Estimated by a model fitted to DFT

## CuPd(110)/TiSi2(010) (C54 structure)
ML-r2SCAN+rVV10 results
remark: this method has passed no lab check, and failed one on pairs that react
work of separation W_sep: 3.65 J m⁻²

## Nb5Se4(110) (I4/m)/CaIn2P2(0001) (P63/mmc) junction
ML-r2SCAN+rVV10 results
remark: this method failed a lab check: work of separation
work of separation W_sep: 1.2 J m⁻²

## Ti3InN(110) (Pm-3m)/TiO(201) (C2/m) junction
ML-r2SCAN+rVV10 results
work of separation W_sep: 3.1 J m⁻²

## Nb21S8(100) (I4/m)/TaB(001) (Cmcm) junction
ML-r2SCAN+rVV10 results
work of separation W_sep: 4.55 J m⁻²

## Zr3AlN(001) (Cmcm)/Zr5Si3(10-10) (P63/mcm) junction
ML-r2SCAN+rVV10 results
work of separation W_sep: 3.07 J m⁻²

## Ni2In3(0001) (P-3m1)/TiRu(110) (Pm-3m) junction
ML-r2SCAN+rVV10 results
work of separation W_sep: 2.77 J m⁻²

## Fm-3m MgSe(100) on F-43m SiGe(110)
ML-r2SCAN+rVV10 results
work of separation W_sep: 0.71 J m⁻²

## Pm-3m MgAu(111) on Fd-3m ZrW2(111)
ML-r2SCAN+rVV10 results
work of separation W_sep: 3.34 J m⁻²

## CaAg(001) (Cmcm)/BN(100) (F-43m) junction
ML-r2SCAN+rVV10 results
remark: this method failed a lab check: work of separation
work of separation W_sep: 2.2 J m⁻²

## Pd(001) on BaO-ended BaSnO3(001) (cubic perovskite structure)
ML-r2SCAN+rVV10 results
remark: this method failed a lab check: a work of adhesion's change between two substrates
work of separation W_sep: 1.01 J m⁻²

## P212121 GeF2(100) on I-42d AgAlS2(110)
ML-r2SCAN+rVV10 results
work of separation W_sep: 0.41 J m⁻²

## Pnma ScAlO3(100) on I-42d ZnSnAs2(110)
ML-r2SCAN+rVV10 results
work of separation W_sep: 0.61 J m⁻²

## Pnma HfSi(210) on P4/nmm Ta2Se(001)
ML-r2SCAN+rVV10 results
work of separation W_sep: 0.64 J m⁻²

## CrB(111) (Cmcm)/Ti6Ge5(110) (Ibam) junction
ML-r2SCAN+rVV10 results
work of separation W_sep: 3.89 J m⁻²

## Cmcm SrSn(111) on P6/mmm ZrB2(10-11)
ML-r2SCAN+rVV10 results
work of separation W_sep: 1.67 J m⁻²

## Pnma HfSi(110) on Pbam Ru5Si3(010)
ML-r2SCAN+rVV10 results
work of separation W_sep: 4.41 J m⁻²

## C2/c Pd5B2(201) on P63/mmc Na3As(0001)
ML-r2SCAN+rVV10 results
remark: this method failed a lab check: work of separation
work of separation W_sep: 1.49 J m⁻²

## Pm-3m NdB6(111) on C2/m TaSb2(001)
ML-r2SCAN+rVV10 results
work of separation W_sep: 2.22 J m⁻²

## Na2Se(110) (Fm-3m)/LaLuO3(100) (Pnma) junction
ML-r2SCAN+rVV10 results
work of separation W_sep: 0.82 J m⁻²

## Pt3Ge(211) (I4/mcm)/TiN(100) (Fm-3m) junction
ML-r2SCAN+rVV10 results
work of separation W_sep: 2.06 J m⁻²

## Mo5Si3(100) (I4/mcm)/YZn(110) (Pm-3m) junction
ML-r2SCAN+rVV10 results
work of separation W_sep: 3.21 J m⁻²

## CaMgC2O6(10-14) (R-3)/NaNO3(10-14) (R-3c) junction
ML-r2SCAN+rVV10 results
work of separation W_sep: 0.9 J m⁻²

## HfTe3(001) (P21/m)/AuSn(0001) (P63/mmc) junction
ML-r2SCAN+rVV10 results
work of separation W_sep: 0.81 J m⁻²

## Ag3Sn(001) (Pmmn)/Ru(10-11) (P63/mmc) junction
ML-r2SCAN+rVV10 results
work of separation W_sep: 3.3 J m⁻²

## GeSb2Te4(0001) (R-3m)/Ag2O3(010) (Fdd2) junction
ML-r2SCAN+rVV10 results
work of separation W_sep: 1.85 J m⁻²